# Predictions of a model fitted to DFT for known or invented materials (not simulated directly)

We ran ML-DFT-r2SCAN on Ni31Co3In2V6Mg3 [No. 123] and found that its intraband plasma frequency is 1.99 eV.
When AlGa6Mg8CuTe16 [No. 121] is calculated with ML-DFT-HSE06, the estimated bandgap is 0.81 eV.
We ran ML-DFT-r2SCAN on Ag2SrGeS4 [No. 40] and found that its direction-averaged phonon thermal conductivity of the isotopically pure crystal at 300 K from the Boltzmann transport equation with r2SCAN is 0.56 W/(m K).
When the Rb–Cu antisite pair in Cu3In7Cr5Rb3S20 [No. 10] (charge: 0) is calculated with ML-DFT-r2SCAN, the swap energy ΔE_swap for two nearby atoms is 3.07 eV.
When Ba3CaOs2O9 [P-3m1] is calculated with ML-DFT-r2SCAN, the CBM effective mass is 1.54 m0.
We ran ML-DFT-r2SCAN on Na4Si2TiO16C4 [No. 15] and found that its CBM effective mass is 13.5 m0.
We ran ML-DFT-r2SCAN on CuBa4AsS3 [No. 194] and found that its compression modulus is 46.7 GPa.
When In(101) on TiN(110) (rock salt structure) is calculated with ML-r²SCAN+rVV10 (remark: this method failed a lab check), the work of separation W_sep is 1.99 J m-2.